ML-DFT-r2SCAN gives Ag₂Au₆In (#12) a plasma frequency of 7.31 eV.

ML-DFT-r2SCAN gives Ba₂ZnGa₃Sn₄ (#74) a plasma frequency of 4.59 eV.

ML-DFT-r2SCAN gives Mg₁₅Ta₇InGa₂Ir (#10) a plasma frequency of 2.94 eV.

ML-DFT-r2SCAN gives Ca₂YCu₂ (#127) a plasma frequency of 2.78 eV.

ML-DFT-r2SCAN predicts that Sr2ScPd4Ge3 (P-4m2) has a plasma frequency of 3.43 eV.

ML-DFT-r2SCAN predicts that Ba₂Ga₃Ag (#8) has a plasma frequency of 2.75 eV.

ML-DFT-r2SCAN predicts that Al₅V₁₂Ni₂B₄Ir (#160) has a plasma frequency of 1.71 eV.

ML-DFT-r2SCAN gives CaMn₆ZnGe₅ (#8) a plasma frequency of 1.70 eV.

ML-DFT-r2SCAN predicts that In3Ru2Zn (P4/mmm) has a plasma frequency of 4.24 eV.

ML-DFT-r2SCAN gives Dy₆Fe₄Ni₂Sb₃ (#127) a plasma frequency of 1.85 eV.

ML-DFT-r2SCAN gives Y7Ni4Sn6Au (Pmm2) a plasma frequency of 2.52 eV.

ML-DFT-r2SCAN predicts that Y8Ru3Au2 (Cmmm) has a plasma frequency of 2.40 eV.

ML-DFT-r2SCAN gives Ru₂Co₃ (#15) a plasma frequency of 4.07 eV.

ML-r2SCAN, from the Fermi surface predicts that Zn₃Ga (#221) has a mean plasma frequency of 9.91 eV.

ML-DFT-r2SCAN gives Ba₅Zn₂IrRh₂ (#44) a plasma frequency of 2.33 eV.

ML-DFT-r2SCAN gives Pt₂In (#12) a plasma frequency of 4.97 eV.

ML-DFT-r2SCAN gives YThScIn₈ (#123) a plasma frequency of 5.46 eV.

ML-DFT-r2SCAN predicts that MoAlAu (#59) has a plasma frequency of 4.00 eV.

ML-DFT-r2SCAN predicts that TiNi₂Pt₉ (#123) has a plasma frequency of 4.08 eV.

ML-r2SCAN+rVV10 predicts that Sr₂RhSb (#11) has a plasma frequency of 1.33 eV.

ML-DFT-r2SCAN gives Ta₂Pd₂Rh (#127) a plasma frequency of 3.66 eV.

ML-DFT-r2SCAN gives Sr₂Zn₂Nb₃ (#47) a plasma frequency of 3.20 eV.

ML-DFT-r2SCAN predicts that FeGa2Sn4 (R-3m) has a plasma frequency of 4.71 eV.

ML-DFT-r2SCAN gives TiNi₆Ir₃O₂₀ (#107) a plasma frequency of 1.19 eV.

ML-DFT-r2SCAN predicts that Cu₃Bi(PO₄)₄ (#6) has a plasma frequency of 0.87 eV.

ML-DFT-r2SCAN predicts that Ti₄Mn₆AlV₂O (#115) has a plasma frequency of 2.57 eV.

ML-DFT-r2SCAN predicts that LaCa₃Li₂ (#191) has a plasma frequency of 2.31 eV.

ML-DFT-r2SCAN gives Ba3PtZn3 (C2/m) a plasma frequency of 2.38 eV.

ML-DFT-r2SCAN predicts that Ir₂FeAg (#123) has a plasma frequency of 4.97 eV.

ML-DFT-r2SCAN gives Tb2CoGa6 (Fm-3m) a plasma frequency of 3.80 eV.

ML-DFT-r2SCAN predicts that Pd₈Cu₂Te (#157) has a plasma frequency of 3.36 eV.

ML-DFT-r2SCAN predicts that SrNi₄Ga₆ (#187) has a plasma frequency of 4.82 eV.